compound & space group & system & method & remark & transition level above valence band (0/-1) [eV] \\
\hline
GeLi$_4$O$_4$ & Cmcm & carbon atom occupying an oxygen lattice site & ML-r2SCAN with HSE06 band edges & further charges may be stable & 4.1 \\